According to ML-r²SCAN, Hf<sub>7</sub>W(CO<sub>3</sub>)<sub>16</sub> (P-1) has a B<sub>0</sub> of 33.6 GPa.

According to ML-r2SCAN+rVV10, indium thallium antimonide (In<sub>2</sub>TlSb<sub>3</sub>) (Cc) has a B<sub>0</sub> of 43.3 GPa.

At the ML-r2SCAN+rVV10 level, Ba3GeP2S10 (P-3m1) shows a B<sub>0</sub> of 31.7 GPa.

According to ML-r²SCAN, MgBeTe2 (P63mc) has a B<sub>0</sub> of 47.5 GPa.

At the ML-PBEsol level, zirconium rhenium aluminum silicide (Zr<sub>6</sub>Re<sub>6</sub>AlSi<sub>5</sub>) (P-62m) shows a B<sub>0</sub> of 215 GPa.

According to ML-r²SCAN, Lu<sub>2</sub>O<sub>2</sub>Se (P-3m1) has a B<sub>0</sub> of 128 GPa.

According to ML-r²SCAN, Zn4Te3Se (P-43m) has a B<sub>0</sub> of 53 GPa.

At the ML-r²SCAN level, Zr3Rh4Zn (R-3m) shows a B<sub>0</sub> of 169 GPa.

At the ML-r²SCAN level, HfMg4Pt10Au5 (C222) shows a B<sub>0</sub> of 184 GPa.

At the ML-r2SCAN+rVV10 level, LiMgSi<sub>4</sub>AgTe<sub>2</sub>S<sub>2</sub> (P-1) shows a B<sub>0</sub> of 43.2 GPa.

At the ML-r²SCAN level, Ca<sub>3</sub>Ag<sub>2</sub>In<sub>4</sub> intermetallic (C2/m) shows a B<sub>0</sub> of 46.3 GPa.

At the ML-r²SCAN level, V<sub>3</sub>Ta<sub>8</sub> intermetallic (Imm2) shows a B<sub>0</sub> of 190 GPa.

At the ML-r²SCAN level, SrLu<sub>2</sub>HfMgO<sub>8</sub> (P1) shows a B<sub>0</sub> of 146 GPa.

According to ML-r2SCAN+rVV10, bismuth iron selenide (BiFeSe<sub>3</sub>) (Pcca) has a B<sub>0</sub> of 30.8 GPa.

According to ML-PBEsol, molybdenum zinc carbide (Mo<sub>3</sub>Zn<sub>3</sub>C) (Fd-3m) has a B<sub>0</sub> of 228 GPa.

At the ML-r²SCAN level, SrMg2O3 (C2/m) shows a B<sub>0</sub> of 125 GPa.